Rough figures, taken from calculations and perturbed at random

[approximate HSE06] silicon, single N interstitial and a single Ge atom replacing Si on neighbouring sites: transition level above valence band (+1/0) = 0.1 eV